Surrogate-model predictions

formula & method & remark & result \\
\hline
Bi(0001) on Li2O(110) (antifluorite structure) & surrogate r²SCAN+rVV10 & this method failed a lab check: a work of adhesion's change between two substrates & separation work 0.3 J/m^2 \\
orthorhombic BaPd(010) on a cubic Laves phase PrPt$_{2}$(110) substrate & surrogate r²SCAN+rVV10 & - & ideal work of separation (W$_{sep}$) 1.82 J/m^2 \\
orthorhombic RuB$_{2}$(110) on a tetragonal Ga$_{2}$AsP(112) [zincblende (110)] substrate & surrogate r²SCAN+rVV10 & this method failed a lab check: work of separation & ideal work of separation (W$_{sep}$) 2.12 J/m^2 \\
bcc Li(111) on a trigonal CaCd$_{2}$P$_{2}$(10-11) substrate & surrogate r²SCAN+rVV10 & this method failed a lab check: work of separation & ideal work of separation (W$_{sep}$) 1.29 J/m^2 \\
rhombohedral Al$_{2}$O$_{3}$(0001) on a rhombohedral TlBiS$_{2}$(0001) substrate & surrogate r²SCAN+rVV10 & - & ideal work of separation (W$_{sep}$) 0.56 J/m^2 \\
trigonal Ti$_{2}$O(01-11) on a cubic HoTl(110) substrate & surrogate r²SCAN+rVV10 & - & ideal work of separation (W$_{sep}$) 2.41 J/m^2 \\
tetragonal Ba$_{2}$CaWO$_{6}$(112) on a cubic GaAs(110) substrate & surrogate r²SCAN+rVV10 & - & ideal work of separation (W$_{sep}$) 0.95 J/m^2 \\
hexagonal FeSn(20-21) on a cubic ScS(100) substrate & surrogate r²SCAN+rVV10 & - & ideal work of separation (W$_{sep}$) 1.09 J/m^2 \\
cubic Ir(110) on a spinel Ag$_{2}$MoO$_{4}$(110) substrate & surrogate r²SCAN+rVV10 & this method failed a lab check: work of separation & ideal work of separation (W$_{sep}$) 2.28 J/m^2 \\
rhombohedral LaCuO$_{3}$(10-14) on a C15 LuIr$_{2}$(110) substrate & surrogate r²SCAN+rVV10 & - & ideal work of separation (W$_{sep}$) 4.27 J/m^2 \\
B2 TiTc(111) on a L12 NbRh$_{3}$(100) substrate & surrogate r²SCAN+rVV10 & - & ideal work of separation (W$_{sep}$) 4.66 J/m^2 \\
CsCl-type NdHg(111) on a trigonal PtS$_{2}$(0001) substrate & surrogate r²SCAN+rVV10 & this method failed a lab check: work of separation & ideal work of separation (W$_{sep}$) 2.06 J/m^2 \\